| crystal | method | remark | result |
|---|---|---|---|
| interface of Ga<sub>0.8125</sub>In<sub>0.1875</sub>As with Ge<sub>0.53125</sub>Si<sub>0.46875</sub> on In<sub>0.8125</sub>Ga<sub>0.1875</sub>P(001) | ML-HSE06 + SOC | this method failed a lab check | barrier height for holes going from In<sub>0.1875</sub>Ga<sub>0.8125</sub>As to Si<sub>0.46875</sub>Ge<sub>0.53125</sub> -0.26 eV |
| interface of gallium nitride with In<sub>0.25</sub>Al<sub>0.625</sub>Ga<sub>0.125</sub>N on ZnO(0001) | ML-HSE06 + SOC | this method failed a lab check | barrier height for holes going from GaN to In<sub>0.25</sub>Al<sub>0.625</sub>Ga<sub>0.125</sub>N 0.19 eV |
| MgTe/Hg0.6875Zn0.3125Se0.0625Te0.9375 on MgTe(001) | ML-HSE06 + SOC | this method failed a lab check | barrier height for holes going from MgTe to Hg<sub>0.6875</sub>Zn<sub>0.3125</sub>Se<sub>0.0625</sub>Te<sub>0.9375</sub> -1.04 eV |
| interface of AlSb<sub>0.3125</sub>P<sub>0.6875</sub> with Ge<sub>0.3125</sub>Si<sub>0.6875</sub> on Si(110) | ML-HSE06 + SOC | this method failed a lab check | barrier height for holes going from AlP<sub>0.6875</sub>Sb<sub>0.3125</sub> to Si<sub>0.6875</sub>Ge<sub>0.3125</sub> -0.04 eV |
| interface of Ga<sub>0.5</sub>In<sub>0.5</sub>P with Ga<sub>0.6875</sub>Al<sub>0.3125</sub>As on AlAs(001) | ML-HSE06 + SOC | this method failed a lab check | barrier height for holes going from In<sub>0.5</sub>Ga<sub>0.5</sub>P to Al<sub>0.3125</sub>Ga<sub>0.6875</sub>As -0.29 eV |
| interface of Sn<sub>0.09375</sub>Ge<sub>0.90625</sub> with Si<sub>0.21875</sub>Ge<sub>0.6875</sub>Sn<sub>0.09375</sub> on Ge(001) | ML-HSE06 + SOC | this method failed a lab check | barrier height for holes going from Ge<sub>0.90625</sub>Sn<sub>0.09375</sub> to Si<sub>0.21875</sub>Ge<sub>0.6875</sub>Sn<sub>0.09375</sub> 0.21 eV |
| AlAs0.875P0.125/Ge on GaAs(001) | ML-HSE06 + SOC | this method failed a lab check | barrier height for holes going from AlAs<sub>0.875</sub>P<sub>0.125</sub> to Ge -1.29 eV |
| interface of AlP<sub>0.9375</sub>Sb<sub>0.0625</sub> with MgTe<sub>0.25</sub>S<sub>0.75</sub> on GaAs(001) | ML-HSE06 + SOC | this method failed a lab check | barrier height for holes going from AlSb<sub>0.0625</sub>P<sub>0.9375</sub> to MgS<sub>0.75</sub>Te<sub>0.25</sub> 0.55 eV |
| interface of gallium antimonide with In<sub>0.1875</sub>Ga<sub>0.8125</sub>As<sub>0.25</sub>Sb<sub>0.75</sub> on GaAs(001) | ML-HSE06 + SOC | this method failed a lab check | barrier height for holes going from GaSb to In<sub>0.1875</sub>Ga<sub>0.8125</sub>As<sub>0.25</sub>Sb<sub>0.75</sub> 0.15 eV |
| In0.125Ga0.875As/In0.75Ga0.25As0.9375P0.0625 on Zn0.4375Mg0.5625S(110) | ML-HSE06 + SOC | this method failed a lab check | barrier height for holes going from In<sub>0.125</sub>Ga<sub>0.875</sub>As to In<sub>0.75</sub>Ga<sub>0.25</sub>As<sub>0.9375</sub>P<sub>0.0625</sub> -0.20 eV |
| interface of magnesium telluride with Cd<sub>0.875</sub>Hg<sub>0.125</sub>Te on CdSe<sub>0.125</sub>Te<sub>0.875</sub>(001) | ML-HSE06 + SOC | this method failed a lab check | barrier height for holes going from MgTe to Hg<sub>0.125</sub>Cd<sub>0.875</sub>Te -0.77 eV |
| interface of Ga<sub>0.0625</sub>Al<sub>0.9375</sub>N with indium nitride on AlN(0001) | ML-HSE06 + SOC | this method failed a lab check | barrier height for holes going from Al<sub>0.9375</sub>Ga<sub>0.0625</sub>N to InN -1.60 eV |